Estimates for ideal, clean interfaces

With estimated r2SCAN+rVV10, we obtain for MgPd (111) (Pm-3m)/Lu (0001) (P6_3/mmc) a work of separation of 3.37 J/m².

With estimated r2SCAN+rVV10, we obtain for Cu (100) (Fm-3m)/Bi2Ru2O7 (100) (Fd-3m) a work of separation of 1.61 J/m².

Calculations on LaH2 (111) (Fm-3m)/W2C (101) (Pbcn) with estimated r2SCAN+rVV10 yield a work of separation of 2.81 J/m².

With estimated r2SCAN+rVV10, we obtain for CuZn (110) deposited on Sr-terminated SrMoO3 (001) (remark: this method has passed no lab check, and failed one on pairs that react) a work of separation of 1.17 J/m².

With estimated r2SCAN+rVV10, we obtain for Cr (100) (Im-3m)/YPt2 (111) (Fd-3m) a work of separation of 3.5 J/m².

Calculations on BeTe (110) (F-43m)/AlInP2 (112) (P-4m2) [zincblende (110)] with estimated r2SCAN+rVV10 yield a work of separation of 1.58 J/m².

Calculations on V3B4 (001) (Immm)/SiC (110) (F-43m) with estimated r2SCAN+rVV10 (remark: this method failed a lab check: work of separation) yield a work of separation of 4.53 J/m².

With estimated r2SCAN+rVV10, we obtain for InGaAs2 (100) (P-4m2) [zincblende (110)]/C (110) (Fd-3m) a work of separation of 2.1 J/m².